Neural-network predictions for materials that may not exist (not simulated directly).

Compound & Space group & Theory & Result \\
\hline
MgCoGe2 & Cmcm & ML-r²SCAN & stiffness coefficient c66 56.3 GPa \\
Ge1 Pb2 Y2 & C2/m, No. 12 & ML-r²SCAN & optical reflectivity R at 633 nm 54.0 % \\
Ca4 Mn4 O11 & C2/m, No. 12 & ML-HSE & predicted Eg (direct) 1.92 eV \\
In1 La1 Mn1 Te3 & P21/m, No. 11 & ML-r²SCAN+rVV10 & E_coh 3.95 eV per atom \\
Mn1 Nb2 S2 Te4 & R3m, No. 160 & ML-r²SCAN+rVV10 & cv at 298 K 0.258 kJ/(kg K) \\
F6 Fr2 K1 Y1 & C2, No. 5 & ML-r²SCAN shifted to the HSE06 gap & Abbe no. 86 \\
F3 Na1 Ni1 & P212121, No. 19 & ML-r²SCAN+U & maximum integrated spin magnetization within an atomic sphere 1.73 μ_B \\
ZnSn3Ni12 & P4/mmm & ML-r²SCAN & ratio of absorption cross-section to particle volume for a small sphere suspended in water at wavelengths of 400 to 700 nm 19.5 μm²/μm³ \\
Ag2 Ba1 Cr1 S4 & I-42m, No. 121 & ML-r²SCAN + spin-orbit coupling & r2SCAN band gap with spin-orbit coupling 0.28 eV \\
(001)-oriented La4 O2 Zn1 surface & Cmcm, No. 63 & ML-r²SCAN & isotropic part of the surface stress tensor (positive for tension) 0.66 N/m \\
Cr1 Ir1 Mn1 Rh1 & F-43m, No. 216 & ML-r²SCAN & ratio of absorption cross-section to particle volume for a small sphere suspended in water at wavelengths of 400 to 700 nm 9.3 μm²/μm³ \\
rhombohedral DyOF & - & ML-r²SCAN & highest LO phonon frequency at Γ 595 cm^-1 \\
PbMg24Zn7O32 & Pm-3m & ML-HSE & predicted Eg (direct) 3.89 eV \\
Ca1 S2 Zn1 & Pmc21, No. 26 & ML-r²SCAN & stiffness coefficient c44 22.4 GPa \\
Ba5 Mn6 S15 Zn4 & Fdd2, No. 43 & ML-r²SCAN+rVV10 shifted to the HSE06 gap & predicted absorption onset relative to the band gap 0.283 eV \\
O8 Si1 Zr3 & I-42m, No. 121 & ML-r²SCAN & largest shear piezoelectric modulus d 84 pC/N \\
Al6 Ba1 Cu6 & Immm, No. 71 & ML-r²SCAN & reflectivity at the bottom of the spectral dip 57.5 % \\
Al1 Fe1 Ge2 O7 & P-1, No. 2 & ML-r²SCAN+U & magnetic energy difference ΔE = E_other − EFM (lowest-energy other order) -12 meV per magnetic atom \\
Ca7 O18 Sc2 V1 W3 & Imm2, No. 44 & ML-r²SCAN+U & lattice vibrational free energy at 298 K 36 meV atom⁻¹ \\
Ag1 Bi1 Mo2 O8 & I-4, No. 82 & ML-r²SCAN + spin-orbit coupling & r2SCAN band gap with spin-orbit coupling 1.93 eV \\
La6 P3 S2 Se1 & C2/m, No. 12 & ML-r²SCAN+rVV10 & ratio of absorption cross-section to particle volume for a small sphere suspended in water at wavelengths of 400 to 700 nm 8.25 μm²/μm³ \\
Fe3 Ga1 Ir2 Lu1 Zn2 & Amm2, No. 38 & ML-r²SCAN & average elastic wave velocity vm 2.41 km s⁻¹ \\
Ce2 La1 S6 Sc1 & R3, No. 146 & ML-r²SCAN+rVV10 & cv at 298 K 0.355 kJ/(kg K) \\
Au1 Ge4 Rh2 & R-3m, No. 166 & ML-r²SCAN & optical reflectivity R at 650 nm 56.3 % \\